CsRbBa2C2Ta2O12 [Amm2] was studied in ML-hybrid DFT (HSE06), where its estimated electronic band gap equals 4.09 eV.